None of the values below was calculated or measured; each is a machine-learned estimate of what the named method would yield. Some random noise has been added.

For the Mo(110)/rock salt-type KCl(001) interface with O at 0.71 monolayer coverage (remark: this method failed a lab check: a work of adhesion's change between two substrates), estimated r2SCAN+rVV10 gives the separation energy per unit area (after relaxation, impurity kept on the side that minimizes the energy) as about 0.5 J/m2.
For a film of Tl(0001) on TaN-ended ε-TaN-type TaN(11-21) with S at a dose of 2.9e14 cm^-2 at the interface (remark: not checked against measurements), we find the estimated r2SCAN relaxed work of separation (cost per unit area of detaching the film, with the impurity on the more favourable face) to be 0.42 J/m².
Estimated r2SCAN | a layer of Ru(0001) on a substrate of matlockite-type BiOCl(001) with H at 3.3 atoms per nm² sandwiched between them (remark: not checked against measurements) | relaxed separation work (lower of the values for leaving the impurity on the film or on the substrate) | 0.0 J/m2
For a system consisting of a layer of Sn(100) on a substrate of SnO2(101) (rutile structure) with an amount of C equivalent to 0.58 ML sandwiched between them (remark: this method failed a lab check: a work of adhesion's change between two substrates), the estimated r2SCAN+rVV10 interfacial work of separation (both surfaces relaxed, impurity retained by the one that binds it more strongly) is 0.5 J/m².
Within the estimated r2SCAN approximation, the relaxed film-substrate work of separation for Sn(100) bonded to W-ended W2B(001) (CuAl2 structure) with N at a coverage of 2/3 ML in between (remark: not checked against measurements) takes the value 1.0 J/m2.
With the estimated r2SCAN functional, the relaxed film-substrate work of separation for an interface holding Mg impurities at 1.2e15 cm⁻² between Pd(111) and Zr-ended aluminium diboride-type ZrB2(0001) (remark: not checked against measurements) works out to 2.5 J/m².
The estimated r2SCAN+rVV10 functional places the relaxed interfacial work of separation for In(101) bonded to aluminium diboride-type ScB2(10-11) with Mn at a coverage of 0.89 ML in between (remark: this method has passed no lab check, and failed one on pairs that react) at 3.1 J/m2.
